These calculated values have been blurred a little, so none is exact

{"compound": "monoclinic HfO2", "space_group": "P21/c", "system": "complex of a Ti atom occupying a Hf lattice site and a N atom occupying an O lattice site", "method": "approximate HSE", "trap level Et − Ev (2+/-) [eV]": 1.75}